# Surrogate-model predictions for real and hypothetical materials (not calculations)

ML-r2SCAN meta-GGA gives tetragonal TaGe₃O₄ in P4₂/mmc, #131 an imaginary part of the dielectric constant due to interband transitions at 1.5 eV of 8.6.
ML-r2SCAN meta-GGA gives tetragonal CaScPd₆ in P4/mmm, #123 an imaginary part of the dielectric constant due to interband transitions at 1.5 eV of 14.6.
ML-r2SCAN meta-GGA predicts that tetragonal Rh₅AuAl₄ in P4/mmm, #123 has an imaginary part of the dielectric constant due to interband transitions at 1.5 eV of 22.7.
ML-r2SCAN meta-GGA gives hexagonal Zr₃NiHfCuAl₃ in P-6, #174 an imaginary part of the dielectric constant due to interband transitions at 1.5 eV of 28.2.
ML-r2SCAN meta-GGA predicts that tetragonal ScAl₂Zn₂ in P4/mmm, #123 has an imaginary part of the dielectric constant due to interband transitions at 1.5 eV of 29.4.
ML-r2SCAN meta-GGA gives tetragonal BaWCo₂ in P4/mmm, #123 an imaginary part of the dielectric constant due to interband transitions at 1.5 eV of 23.8.
ML-r2SCAN meta-GGA predicts that rhombohedral Sc₄PtPd₂In in R-3m, #166 has an imaginary part of the dielectric constant due to interband transitions at 1.5 eV of 10.0.
ML-r2SCAN meta-GGA predicts that cubic BaScB₁₂ in Fm-3m, #225 has an imaginary part of the dielectric constant due to interband transitions at 1.5 eV of 1.86.
ML-r2SCAN meta-GGA predicts that hexagonal LaCu₂Al in P6₃/mmc, #194 has an imaginary part of the dielectric constant due to interband transitions at 1.5 eV of 19.9.
ML-r2SCAN meta-GGA gives cubic MgIrPtZn in F-43m, #216 an imaginary part of the dielectric constant due to interband transitions at 1.5 eV of 20.1.
ML-r2SCAN+rVV10 predicts that rhombohedral SrFe₂N in R3m, #160 has an imaginary part of the dielectric constant due to interband transitions at 1.5 eV of 14.4.
ML-r2SCAN meta-GGA gives orthorhombic Y₆Ga₇Ag₇Au₄ in Pmmm, #47 an imaginary part of the dielectric constant due to interband transitions at 1.5 eV of 22.4.